Machine-learning estimates for materials that may not exist.

ML-r2SCAN+rVV10 predicts that monoclinic CuAl(001) on a monoclinic HgCdO₂(100) substrate has an interfacial dipole shift of -0.49 eV. ML-r2SCAN+rVV10 gives monoclinic SrNb₂O₆(010) on a cubic ScAuSn(110) substrate an interfacial dipole shift of -0.61 eV. ML-r2SCAN+rVV10 gives face-centered cubic Pd(100) on an orthorhombic MoO₃(100) substrate an interfacial dipole shift of -1.53 eV. ML-r2SCAN+rVV10 predicts that tetragonal ZnF₂(101) on an ε-ZnO₂H₂(101) substrate, fit 2 has an interfacial dipole shift of 0.70 eV.